{"compound": "Zn3V2O8(20-1) slab", "space_group": "C2/m", "method": "an ML model of the study of adsorption in HSE06+D4 (starting from r2SCAN's structures)", "HSE06-D4 Ead of H [eV]": -0.24}